Formula  Symmetry  Method  Average phonon frequency [cm-1]
Al2MgTe4  I-4, tetragonal  ML-r2SCAN+rVV10  168
HfCu2Sn2S5  C2/m, monoclinic  ML-r²SCAN  167
AuBaTeO6  P312, trigonal  ML-r²SCAN  342
MnMgLu2O6  R-3, rhombohedral  ML-r2SCAN+U  365
VNiB2  Pnma  ML-r²SCAN  435
β-MgSO4  -  ML-r2SCAN+U  521
CoWTe2S2  P-6m2, hexagonal  ML-r2SCAN+rVV10  203
AlGaBaO4  C2, monoclinic  ML-r²SCAN  371
FeTl2O5  Pnma, orthorhombic  ML-r2SCAN+U  292
PAsO3  P2_1/m, monoclinic  ML-r²SCAN  441
AlCd2AgTe4  I-42m, tetragonal  ML-r2SCAN+rVV10  124
ordered Sn0.2Ge0.8  I4_1/a, tetragonal  ML-r²SCAN  162
Mn3TiScTe2O13  P3m1, trigonal  ML-r2SCAN+U  376
Al2RbF7  P2_1/c, monoclinic  ML-r2SCAN+rVV10  341
Ni15O16  I4/mmm, tetragonal  ML-r2SCAN+U  338
CdCo3O8  P6_3mc, hexagonal  ML-r2SCAN+U  423
NpK2F6  P-62m, hexagonal  ML-r2SCAN+U  226
TeO2F2  Cmcm, orthorhombic  ML-r2SCAN+rVV10  361
ordered Ba0.5Sr0.5As  P-6m2, hexagonal  ML-r2SCAN+rVV10  115
Au2MgF8  P4/mcc, tetragonal  ML-r²SCAN  292
V2CrO8  C2/c, monoclinic  ML-r²SCAN  423
SrSc3F4O12  R32, rhombohedral  ML-r²SCAN  359
Au2CdF8  P4/mcc, tetragonal  ML-r²SCAN  269
Al4GeAs3  P-43m  ML-r²SCAN  223
CrMnCa3O8  R3m, rhombohedral  ML-r²SCAN  367
ZnMgSi2Sb4  I-43m, cubic  ML-r²SCAN  178
Nb2HfO7  Cm, monoclinic  ML-r²SCAN  370
MoGa2O6  P4_2/mnm, tetragonal  ML-r²SCAN  380
Cu2Hg2O5  P-1  ML-r²SCAN  311
VSb7O14  P2_1/c, monoclinic  ML-r2SCAN+rVV10  332
Ta12Y4O35S  I4/mmm, tetragonal  ML-r²SCAN  368
ZrSr2InO6  R3, rhombohedral  ML-r²SCAN  269